# Machine-learning estimates for possibly hypothetical materials (not first-principles results)

crystal; functional; remark; ΔE_form [eV atom⁻¹]
amorphous As72Y28 oxide; ML-DFT (r2SCAN); a learned potential made the glass; -2.4
amorphous Si0.87Sr0.13O1.87; ML-DFT (r2SCAN); a learned potential made the glass; -3.0
amorphous Y0.66Sr0.18Si0.13Ti0.03O1.49; ML-DFT (r2SCAN); a learned potential made the glass; -3.5
amorphous Al79Si21 oxide; ML-DFT (r2SCAN); a learned potential made the glass; -3.1